Estimates, from a fitted model

Columns: ML-estimated E_g [electronvolts]; ML-estimated incompressibility [gigapascals]; ML-estimated point of fusion [K]; ML-estimated Hill shear modulus [GPa]
Ba6Na3In2Re3S21 = 1.44 37 1222 17.2
Na2OsN3Cl3O5 = 2.54 15 474 7.4
La2.85Pt0.15FeGaS7 = 1.51 63 1613 26.6
CuGePbO0.97Se2.03 = 1.40 45 971 20.4
La0.2Y0.8H3 = 2.40 74 1314 49.9
C3H3I0.4Cl0.6 = 3.26 9 436 4.21
Gd2.7Y0.3Al5O12 = 6.39 180 2169 106
AlV(SO4)2 = 2.85 31 931 30.8